Estimates, from a fitted model

# ML-estimated volume per atom [Å³]; ML-estimated linear expansion coefficient [ppm/°C]; ML-estimated volume modulus [GPa]
Al0.9In0.1N = 10.90 4.2 193
CsPt3O4 (Pm-3n, no. 223) = 15.98 11.0 127
Sr3Ti8As3P5 = 19.34 12.1 86
NdCr2IO9 = 14.85 13.2 53
Cu0.3Zn0.7I = 31.2 17.5 24.0
FeHO7SeW (C2/c) = 12.58 11.7 52
SrRu2Sb3 = 23.0 11.8 86
CuSbONCl6 = 24.7 26.3 11.2
Al4Ge2S3O7 = 15.52 5.1 80
NiSiN2 = 9.63 7.9 186
InSeF = 21.3 13.8 45.3
Fe1.9Al0.1O3 = 10.16 9.5 207
K2FeH8S2Se12 = 21.1 26.3 15.3
LuCO3 = 11.89 8.0 120
K3V2CoHO8 = 14.56 21.7 45.7
CsHoZnS3 = 26.6 18.6 32.2
SrMg2MoN4 = 14.44 9.6 90
SmRbTeSe = 34.6 17.1 32.9
Cs20Hf8Si3Se12 = 38.0 28.3 17.9
H2C6SeBr2N2 = 15.35 27.6 10.9
Cs3PH14O11 = 12.35 30.2 18.4
Ag2Te2Cr3O23 = 15.81 20.6 19.1
ordered FeSi0.6Sn0.4 = 13.82 13.1 137
Sb2BiFe2 (Immm, no. 71) = 20.7 17.8 63